ML estimates for materials that may not exist:

With ML-r²SCAN+rVV10, we obtain for Zn9GeSb6AsP13 (P1) (T/K = 300) a median free path (heat carriers) of 288 nm.